Machine-learning estimates for known or invented materials (not first-principles results):

ML-r2SCAN+rVV10 run on scandium trialuminide (111)–Al2SiO5(001) (andalusite structure) interface (remark: this method failed a lab check) finished: ideal work of separation (W_sep) = 1.01 J/m2
ML-r2SCAN+rVV10 with HSE06 band edges run on Mo(110) on AlPO4(10−12) (berlinite structure) finished: ΦBn = 2.77 eV